| compound | method | remark | W$_{sep}$ [J/m^2] |
|---|---|---|---|
| Ba(110)–AlN(10−10) interface | ML-r2SCAN+rVV10 | this method failed a lab check | 1.47 |
| Co(0001) on BaO-ended BaSnO3(001) (cubic perovskite structure) | ML-r2SCAN+rVV10 | this method failed a lab check | 0.87 |
| Cu(111)–Al-ended Ta$_{2}$AlC(0001) interface | ML-r2SCAN+rVV10 | this method failed a lab check | 3.60 |
| Cu(111)–Ru-ended RuSi(111) interface | ML-r2SCAN+rVV10 | this method failed a lab check | 3.11 |
| CuPd(110)–ZrO2-ended BaZrO$_{3}$(001) interface | ML-r2SCAN+rVV10 | this method failed a lab check | 1.33 |
| Cd(0001)–polar orthorhombic hafnia-structured HfO$_{2}$(210) interface | ML-r2SCAN+rVV10 | this method failed a lab check | 0.74 |
| Au(111)–Nb$_{2}$O$_{5}$(111) interface | ML-r2SCAN+rVV10 | this method failed a lab check | 0.55 |
| La(001) on B-ended ZrB2(0001) (aluminium diboride structure) | ML-r2SCAN+rVV10 | this method failed a lab check | 4.62 |
| Ni(111) on Pd2Si(0001) (Fe2P structure) | ML-r2SCAN+rVV10 | this method failed a lab check | 3.36 |
| Cd(0001) on Nb-ended NbB2(0001) (aluminium diboride structure) | ML-r2SCAN+rVV10 | this method failed a lab check | 2.95 |
| Cu(111)–Na$_{2}$O(110) interface | ML-r2SCAN+rVV10 | this method failed a lab check | 1.06 |
| Ba(110)–TiN(110) interface | ML-r2SCAN+rVV10 | this method failed a lab check | 2.10 |